Output of a DFT surrogate for possibly hypothetical materials.

With ML-r2SCAN meta-GGA, we obtain for the (100) Dy1 P5 surface (space group P2_1/m, No. 11) (remark: 4f levels left out) an ionization potential of 4.63 eV.
Calculations on the (010) Ca1 Cu3 La1 surface (space group Cmcm, No. 63) with ML-r2SCAN meta-GGA yield a work function Φ of 2.64 eV.
With ML-r2SCAN+U, we obtain for Ir1 Mg1 O6 Ra1 (space group P312, No. 149) a bulk modulus B_0 of 80 GPa.
Calculations on Ge/Zn0.375Cd0.625S on Si0.75Ge0.25(110) with ML-HSE06 + spin-orbit coupling (remark: this method failed a lab check) yield a CBO (Zn0.375Cd0.625S − Ge) of -0.29 eV.